Y₂Ni₃Al₅ (space group Ibam, No. 72) by ML-DFT (r2SCAN) => minimum unscreened plasma energy over polarizations 2.65 eV
Sc₃Ta₂NbN₆ (space group C2/m, No. 12) by ML-DFT (r2SCAN) => interband part of Im ε(ω) at a photon energy of 1.5 eV 18.7